BL Zn₂FeO₃Br by ML-r2SCAN+rVV10 (remark: this method failed a lab check) => work of adhesion (W_ad) 0.32 J/m^2
B1 Cu1 Se2 in I-42d, vacant copper site by ML-r2SCAN with HSE06 band edges (remark: further charges may be stable) => (1-/0) acceptor level above the valence band 0.1 eV
Bi17 C14 Co5 O4 in P-1 by ML-r²SCAN => formation energy from the elements -0.1 eV per atom
(011)-oriented ordered Ta₀.₆₈₇₅Nb₀.₃₁₂₅ surface in Pm by ML-r2SCAN+rVV10 => surface energy 2.9 J/m^2